These calculated values have been blurred a little, so none is exact

{"formula": "SiC", "sg": "P63mc", "case": "vacancy-mediated Ga diffusion, 4H, on Si's site, paired with a vacancy of Si, charge -2, unpaired electrons: 3", "xc": "approximate r2SCAN", "remark": "The lowest form has the vacancy as far from the guest as the definition allows, so they may repel, and be kept together only by the definition; At the lowest form or the saddle a carrier is only weakly bound, and spreads over much of the supercell; If the spin changes on the way, to 1 unpaired electrons, the barrier in r2SCAN could be as low as 3.64 eV; If the spin changes on the way, to 1 unpaired electrons, the barrier in HSE06 could be as low as 3.52 eV", "activation energy for migration (within the (0 0 1) plane) [eV]": 3.5}
{"formula": "diamond cubic Si", "case": "N_i interstitial beside an extra, interstitial nitrogen atom", "xc": "approximate HSE06", "binding energy when E_F lies at mid-gap [eV]": 4.13}
{"formula": "diamond", "case": "H atom at an interstitial site", "xc": "approximate HSE06", "transition level above valence band (+1/0) [eV]": 1.69}
{"formula": "wurtzite GaN", "sg": "P63mc", "case": "F at a site normally held by N adjacent to a single Ga vacancy", "xc": "approximate HSE06", "+1/0 charge-state transition energy above the VBM [eV]": 1.26}
{"formula": "cubic Y2O3", "case": "Al substituting for Y paired with the Y vacancy", "xc": "approximate HSE06", "remark": "the host may rearrange around Al_Y–v_Y(0)", "E_B (neutral) [eV]": 0.84}
{"formula": "hafnon, HfSiO4", "case": "first-neighbour pair formed by P at a site normally held by Si and Al on the Si sublattice", "xc": "approximate HSE06", "remark": "Al_Si–P_Si(-2) has rearranged away from the named sites; Al_Si–P_Si(-4) has rearranged away from the named sites; some electrons of Al_Si–P_Si(-4) may be the host's own", "transition level above valence band (-2/-4) [eV]": 6.99}
{"formula": "cubic In2O3", "case": "Ge_In-F_i complex", "xc": "approximate HSE06", "remark": "Ge_In–F_i can rearrange into a lower defect; F_i can rearrange into a lower defect", "energy lowering upon pairing, Ge_In(+1) + F_i(0) → Ge_In–F_i(+1) [eV]": 0.46}
{"formula": "CdTe", "sg": "F-43m", "case": "Ar migration by the interstitial mechanism, zinc-blende, charge 0", "xc": "approximate r2SCAN", "migration enthalpy (in all three dimensions) [eV]": 1.37}
{"formula": "HfZrO4", "sg": "Pc", "case": "C at an O site paired with W substituting for Hf, an ordered alloy", "xc": "approximate HSE06", "remark": "the host may rearrange around C_O–W_Hf(+8); C_O–W_Hf(+8) may not be converged; the host may rearrange around C_O(+6); C_O(+6) may not be converged", "charge-conserving binding energy for C_O(+6) + W_Hf(+2) → C_O–W_Hf(+8) [eV]": -1.34}
{"formula": "monoclinic ZrO2", "sg": "P21/c", "case": "C_O substitution next to a titanium atom occupying a zirconium site", "xc": "approximate HSE06", "energy released by the reaction C_O(-2) + Ti_Zr(0) → C_O–Ti_Zr(-2) [eV]": 0.87}
{"formula": "quartz-type GeO2", "case": "Hf on Ge's site next to a vacancy of Ge", "xc": "approximate HSE06", "remark": "the host may rearrange around Hf_Ge–v_Ge(+2); the host may rearrange around Hf_Ge–v_Ge(+1); a lower state of Hf_Ge–v_Ge(+2) may be missing", "transition level above valence band (+2/+1) [eV]": 0.47}
{"formula": "TiO2", "sg": "P42/mnm", "case": "Au migration by the interstitial mechanism, rutile, charge +1", "xc": "approximate HSE06", "migration energy (along [0 0 1]) [eV]": 0.76}
{"formula": "sinoite (Si2N2O)", "case": "vacancy on the N sublattice and one B atom in place of a host Si atom side by side", "xc": "approximate HSE06", "remark": "B_Si–v_N can rearrange into a lower defect", "0/-2 level, VBM-referenced [eV]": 5.35}
{"formula": "wurtzite AlN", "case": "first-neighbour pair formed by a single Ti atom replacing Al and an interstitial H atom", "xc": "approximate HSE06", "binding energy (positive if they attract) (between neutral defects) [eV]": 2.85}
{"formula": "zinc-blende ZnSe", "case": "Cl on Se's site next to N on Se's site", "xc": "approximate HSE06", "binding energy (positive if they attract) (between neutral defects) [eV]": 3.24}
{"formula": "β-Ga2O3", "case": "Hf on Ga's site next to a vacancy of O", "xc": "approximate HSE06", "binding energy (positive if they attract) (Fermi level at the conduction band's bottom) [eV]": -0.46}
{"formula": "2H-MoS2", "sg": "P63/mmc", "case": "tungsten replacing a molybdenum atom paired with a sulfur vacancy", "xc": "approximate HSE06", "energy lowering upon pairing, W_Mo(0) + v_S(-1) → W_Mo–v_S(-1) [eV]": -0.11}
{"formula": "hexagonal La2O3", "sg": "P-3m1", "case": "single La vacancy adjacent to substitutional Hf on the La site", "xc": "approximate HSE06", "pair binding energy (Hf_La(+1) + v_La(-3) → Hf_La–v_La(-2)) [eV]": 0.41}
{"formula": "SnO", "sg": "P4/nmm", "case": "interstitially diffusing Zn carrying total charge 0, tetragonal", "xc": "approximate HSE06", "activation energy for migration (within the (0 0 1) plane) [eV]": 0.3}
{"formula": "β-Si3N4", "sg": "P63/m", "case": "Hf_Si-V_N complex", "xc": "approximate HSE06", "binding energy of the -1 complex [eV]": 2.65}
{"formula": "InGaZnO4", "sg": "P2/m", "case": "extra O atom between lattice sites and Ga substituting for Zn on neighbouring sites, an ordered alloy", "xc": "approximate HSE06", "binding energy when E_F lies at mid-gap [eV]": -0.22}
{"formula": "zinc-blende GaSb", "case": "Ga vacancy paired with substitutional Te on the Sb site at nearest-neighbour distance", "xc": "approximate HSE06", "0/-1 thermodynamic level (from VBM) [eV]": 0.36}
{"formula": "α-quartz SiO2", "sg": "P3221", "case": "Hf on Si's site next to N on O's site", "xc": "approximate HSE06", "remark": "Hf_Si–N_O(+3) may not be converged", "transition level above valence band (+3/+2) [eV]": 0.05}
{"formula": "θ-Al2O3", "case": "F_O-Hf_Al complex", "xc": "approximate HSE06", "binding energy of the pair in charge state -1 [eV]": 1.63}